Surrogate-model predictions

formula & functional & remark & result \\
\hline
AgCuS(010) covered by SmSI(0001) & estimated r²SCAN+rVV10 & - & work of separation (WoS) 0.19 J/m² \\
Ca$_3$SnO(100) covered by KLaTe$_2$(10$\bar{1}$4) & estimated r²SCAN+rVV10 & - & work of separation (WoS) 0.95 J/m² \\
Ni(100) covered by Ni$_2$Si(101) & estimated r²SCAN+rVV10 & - & work of separation (WoS) 4.37 J/m² \\
Pbam Ru5Si3(110) on P-6m2 NbN(10-11) & estimated r²SCAN+rVV10 & - & work of separation (WoS) 4.68 J/m² \\
HoTl(111) covered by CoSn$_2$(100) & estimated r²SCAN+rVV10 & - & work of separation (WoS) 2.16 J/m² \\
Pnma MoGe₂(001)/Fm3̄m Rb₂PtCl₆(111) interface & estimated r²SCAN+rVV10 & this method failed a lab check: work of separation & work of separation (WoS) 0.95 J/m² \\
TeO$_3$(11$\bar{2}$0) covered by AlO$_2$H(100) & estimated r²SCAN+rVV10 & - & work of separation (WoS) 1.98 J/m² \\
Mg(10$\bar{1}$1) covered by V(100) & estimated r²SCAN+rVV10 & - & work of separation (WoS) 2.62 J/m² \\
NdCd(100) covered by LaRh$_2$(111) & estimated r²SCAN+rVV10 & - & work of separation (WoS) 2.81 J/m² \\
K(110) on SrMoO3(110) (cubic perovskite structure) & estimated r²SCAN+rVV10 & this method has passed no lab check, and failed one on pairs that react & interfacial cleavage energy 0.64 J/m² \\
Fm-3m Co2FeAl(110) on P63/mmc Pt2B(0001) & estimated r²SCAN+rVV10 & - & work of separation (WoS) 4.06 J/m² \\
Ir(001) on Ta3N5(110) (pseudobrookite structure) & estimated r²SCAN+rVV10 & this method failed its lab check & interfacial cleavage energy 2.49 J/m² \\
GaF$_3$(10$\bar{1}$4) covered by ScPd$_3$(110) & estimated r²SCAN+rVV10 & this method failed a lab check: work of separation & work of separation (WoS) 1.56 J/m² \\
CuSbS$_2$(100) covered by Rb$_2$S$_3$(010) & estimated r²SCAN+rVV10 & - & work of separation (WoS) 0.42 J/m² \\
P4/nmm CaHCl(001) on P4/nmm WO3(001) & estimated r²SCAN+rVV10 & - & work of separation (WoS) 0.51 J/m² \\
HfIr$_3$(111) covered by Ta$_2$C(0001) & estimated r²SCAN+rVV10 & - & work of separation (WoS) 6.07 J/m² \\
Bi(0001)/WB(110) & estimated r²SCAN+rVV10 & this method has passed no lab check, and failed one on pairs that react & interfacial cleavage energy 1.02 J/m² \\
V$_3$B$_4$(112) covered by Ni$_3$Sn$_4$(20$\bar{1}$) & estimated r²SCAN+rVV10 & - & work of separation (WoS) 2.94 J/m² \\
tetragonal GeO$_2$(100) covered by AlGaN$_2$(100) [wurtzite (11-20)] & estimated r²SCAN+rVV10 & - & work of separation (WoS) 1.04 J/m² \\
Zn(10$\bar{1}$0) covered by Ti$_6$Ge$_5$(011) & estimated r²SCAN+rVV10 & - & work of separation (WoS) 2.57 J/m² \\
LaVO$_4$(010) covered by CdSiAs$_2$(110) & estimated r²SCAN+rVV10 & - & work of separation (WoS) 0.91 J/m² \\
SiC(110) [F$\bar{4}$3m] covered by ZrSe$_3$(001) & estimated r²SCAN+rVV10 & - & work of separation (WoS) 0.45 J/m² \\
TiC(100) covered by Cr$_3$Si(110) & estimated r²SCAN+rVV10 & - & work of separation (WoS) 4.17 J/m² \\
ZnAl$_2$O$_4$(100) covered by Hf$_3$Si$_2$(100) & estimated r²SCAN+rVV10 & this method failed a lab check: work of separation & work of separation (WoS) 2.83 J/m² \\
RbGeI$_3$(100) covered by Ba$_2$OTe(001) & estimated r²SCAN+rVV10 & - & work of separation (WoS) 0.3 J/m² \\
P63/mmc Er(10-11) on R-3m RbHoSe2(10-11) & estimated r²SCAN+rVV10 & this method failed a lab check: work of separation & work of separation (WoS) 1.27 J/m² \\
SrMg$_2$As$_2$(0001) covered by GaAs(111)A & estimated r²SCAN+rVV10 & - & work of separation (WoS) 0.95 J/m² \\
Fm-3m TbTe(100) on P-421m BaS3(001) & estimated r²SCAN+rVV10 & this method failed a lab check: work of separation & work of separation (WoS) 1.05 J/m² \\
Pm-3m PrHg(110) on C2/c GdNbO4(010) & estimated r²SCAN+rVV10 & this method failed a lab check: work of separation & work of separation (WoS) 1.14 J/m² \\
PtAs$_2$(110) covered by SrHfO$_3$(001) & estimated r²SCAN+rVV10 & - & work of separation (WoS) 1.29 J/m² \\
P63/mmc PtSb(10-10) on P-6m2 WN(10-10) & estimated r²SCAN+rVV10 & - & work of separation (WoS) 0.74 J/m² \\
Cmc21 MoP2(010) on P63/mcm Nb5N6(10-12) & estimated r²SCAN+rVV10 & - & work of separation (WoS) 1.39 J/m² \\